{"compound": "C4H8ClN3O", "space_group": "P21/c, no. 14", "method": "ML-r2SCAN+rVV10", "electron effective mass m* [mₑ]": 5.2}
{"compound": "β-Ga2O3/β-Al1.5In0.5O3 heterostructure on a (010) β-AlGaO3 substrate", "method": "an ML model of a dielectric-dependent hybrid + SOC", "remark": "this method failed a lab check", "CBM of β-Al1.5In0.5O3 relative to β-Ga2O3 [eV]": 0.77}
{"compound": "Th12ZrV3Sb8As8", "space_group": "Cm, no. 8", "method": "ML-r2SCAN", "estimated E_g [eV]": 0.00}
{"compound": "Li6NI2Br", "space_group": "I4/m, no. 87", "method": "ML-r2SCAN", "electron effective mass m* [mₑ]": 0.37}
{"compound": "LaB2N2", "space_group": "P-42m", "system": "(101) surface", "method": "ML-PBEsol", "work function φ [eV]": 2.57}
{"compound": "ZnO(10-10) covered by Eu", "method": "ML-r2SCAN with HSE06 band edges", "remark": "this method failed a lab check", "electron barrier height [eV]": -0.19}
{"compound": "monolayer HfS2 on RhTe2", "method": "ML-r2SCAN+rVV10 with HSE06 band edges", "remark": "this method failed a lab check", "electron barrier height [eV]": 0.33}
{"compound": "ZnSe(001) covered by ZrN", "method": "ML-r2SCAN", "interface energy E_int [J m⁻²]": 0.77}
{"compound": "single-layer MoSi2N4/AuAl2(111)", "method": "ML-r2SCAN+rVV10 with HSE06 band edges", "remark": "this method failed a lab check", "electron barrier height [eV]": 0.35}
{"compound": "a-In18Ti11Se54S17", "method": "ML-r2SCAN+rVV10", "remark": "a learned potential made the glass", "density (d) [g/cm³]": 4.62}
{"compound": "crystalline Re3Sc on amorphous ZrO2", "method": "ML-r2SCAN", "remark": "a learned potential made the glass; this method failed a lab check", "Φ_m,eff [eV]": 3.75}
{"compound": "Ba6Ca2Ti3Ga6O23", "space_group": "I4/mmm, no. 139", "system": "Na_Ca defect", "method": "ML-r2SCAN with HSE06 band edges", "remark": "further charges may be stable", "transition level ε(0/−) measured from the VBM [eV]": 0.57}
{"compound": "BaY2Pt9", "space_group": "R-3m, no. 166", "method": "ML-r2SCAN", "free-carrier plasma frequency [eV]": 3.18}
{"compound": "InBN2", "space_group": "I-42d, no. 122", "method": "ML-r2SCAN", "estimated E_g [eV]": 1.80}
{"compound": "amorphous Zr82Ti18 oxynitride with 20% N", "method": "ML-r2SCAN+rVV10", "remark": "a learned potential made the glass", "E [GPa]": 147}
{"compound": "HfO2 with a largely disordered MgLa metal gate", "method": "ML-r2SCAN", "remark": "a learned potential made the glass", "work of separation W_sep without relaxation [J m⁻²]": 3.05}
{"compound": "Co(0001)–SnO2(100) interface", "method": "ML-r2SCAN+rVV10 with HSE06 band edges", "electron barrier height [eV]": -0.24}
{"compound": "Al3GaRuPbS4", "space_group": "C2/c, no. 15", "method": "ML-r2SCAN", "bulk elastic modulus [GPa]": 69}
{"compound": "Ga2AsP(001) covered by NbSi2", "method": "ML-r2SCAN", "interface energy E_int [J m⁻²]": 1.44}
{"compound": "Na3PO4", "space_group": "Pmn21, no. 31", "method": "ML-HSE06", "heat of formation [eV per atom]": -2.25}
{"compound": "SrBi2S2F4", "space_group": "I4/mmm, no. 139", "system": "(114) slab", "method": "ML-r2SCAN", "specific surface energy [J m⁻²]": 0.47}
{"compound": "C18H15AsO4", "space_group": "P-1, no. 2", "method": "ML-r2SCAN+rVV10", "hole eff. mass [mₑ]": 10.9}
{"compound": "Yb4OCl6", "space_group": "P63mc, no. 186", "method": "ML-r2SCAN", "remark": "without LO-TO splitting", "maximum zone-center phonon frequency (no LO-TO splitting) [cm⁻¹]": 412}
{"compound": "Ti0.9Ga0.1O1.95–GaN interface", "method": "ML-r2SCAN with hybrid band edges", "remark": "a learned potential made the glass; this method failed a lab check", "CBM of Ti0.9Ga0.1O1.95 relative to GaN [eV]": 0.69}
{"compound": "amorphous SiO2/HfO2 interface modified by an oxide layer of 75 at.% Ta and 25 at.% W on a cation basis", "method": "ML-r2SCAN", "remark": "a learned potential made the glass; this method failed a lab check; the HfO2 is largely crystalline", "V_t shift [V]": -0.226}
{"compound": "β-In0.25Ga1.75O3/β-AlIn0.5Ga0.5O3 heterostructure on a (010) β-Al0.75In0.5Ga0.75O3 substrate", "method": "an ML model of a dielectric-dependent hybrid + SOC", "remark": "this method failed a lab check", "VBM of β-In0.25Ga1.75O3 relative to β-AlIn0.5Ga0.5O3 [eV]": 0.05}
{"compound": "Ti2TcO6", "space_group": "Pnnm, no. 58", "system": "(011) slab", "method": "ML-r2SCAN", "ionization potential [eV]": 6.28}
{"compound": "CdS(110) [F-43m]/CaSnO3(10-14) [R-3] heterostructure", "method": "ML-r2SCAN+rVV10 with HSE06 band edges", "VBM of CdS relative to CaSnO3 [eV]": 1.62}
{"compound": "Sb2Te(0001) [P-3m1]/TiS2(0001) [P-3m1] interface", "method": "ML-r2SCAN+rVV10 with HSE06 band edges", "remark": "this method failed a lab check", "electron barrier height [eV]": 0.25}
{"compound": "Fe39Co32B29 metallic glass", "method": "ML-r2SCAN", "remark": "a learned potential made the glass", "formation energy per atom (E_form) [eV per atom]": -0.03}
{"compound": "Zn3Al2Ti3As8", "space_group": "I-43m, no. 217", "method": "ML-HSE06", "estimated E_g [eV]": 1.04}
{"compound": "Ba3TiO5", "space_group": "Cmcm", "method": "ML-r2SCAN", "isotope-pure κ_ph at T = 300 K, averaged over directions (BTE, r2SCAN) [W/(m K)]": 1.53}